ML estimates for known or invented materials:

compound	symmetry	theory	result
BaLaMn2O6	Pmn21	ML-r²SCAN+U	bare plasma frequency ω_pl 3.05 eV
Zr4Ti3	#174	ML-r²SCAN	bare plasma frequency ω_pl 2.57 eV
ErTiGe	#129	ML-r²SCAN	bare plasma frequency ω_pl 2.73 eV
Ba2Ag3Ga	#166	ML-r²SCAN	bare plasma frequency ω_pl 3.72 eV
NdFe12B6	#166	ML-r²SCAN	bare plasma frequency ω_pl 3.12 eV
MnNb10Fe9Si8B2	#121	ML-r²SCAN	unscreened plasma frequency ω_p from the r²SCAN functional 1.61 eV
CaBeAlSiSb	#156	ML-r²SCAN	bare plasma frequency ω_pl 0.95 eV
TaScGeC	#186	ML-r²SCAN	bare plasma frequency ω_pl 4.65 eV
Sr8PtAl2Mg	P2/m	ML-r²SCAN	bare plasma frequency ω_pl 1.96 eV
ZrTaTe4	#12	ML-r²SCAN+rVV10	bare plasma frequency ω_pl 3.60 eV
Ca6Nb6Zn3Ga4Pd15	#42	ML-r²SCAN	bare plasma frequency ω_pl 2.32 eV
MnAlSi	#139	ML-r²SCAN	bare plasma frequency ω_pl 2.83 eV
La3AlIn5	#193	ML-r²SCAN	bare plasma frequency ω_pl 2.89 eV
Sb2BiTe	#166	ML-r²SCAN+rVV10, from the Fermi surface	average unscreened plasma frequency 9.30 eV
Tb8C4O3	#12	ML-r²SCAN	bare plasma frequency ω_pl 2.43 eV
PtGa6Au2	C2/m	ML-r²SCAN	bare plasma frequency ω_pl 6.07 eV
MgScZn28GaCo12	#79	ML-r²SCAN	bare plasma frequency ω_pl 2.87 eV
Zr3Ni2RuMg3	R-3m	ML-r²SCAN	bare plasma frequency ω_pl 3.09 eV
Sc4TiZn5	P4/mmm	ML-r²SCAN	bare plasma frequency ω_pl 3.24 eV
Ba2Ti2CuGe4	#140	ML-r²SCAN	bare plasma frequency ω_pl 1.97 eV
Fr3KCd2F9	#220	ML-r²SCAN	bare plasma frequency ω_pl 0.77 eV
Sc2MgO3	#69	ML-r²SCAN	bare plasma frequency ω_pl 3.27 eV
Tl36Ga6CuAg3Sn2	Pmm2	ML-r²SCAN	bare plasma frequency ω_pl 4.25 eV
CaFeLiP	#129	ML-r²SCAN	bare plasma frequency ω_pl 1.96 eV